Machine-learning estimates for possibly hypothetical materials (not simulated directly).

TlCo(SO4)2 (P-1)
functional: ML-r²SCAN+U shifted to the HSE06 gap
long-wavelength Δn: 0.097